Predictions of a model fitted to DFT for known or invented materials:

Compound, Space group, Case, Theory, Remark, Result
Ni, Fm-3m, dilute Cr solute, ML-DFT-r2SCAN, -, E_sol relative to the pure solute element 0.06 eV
amorphous Al2O3 with a Tl3Hf overlayer, -, -, ML-DFT-r2SCAN, a learned potential made the glass; this method failed a lab check, effective workfunction Φ_eff 3.78 eV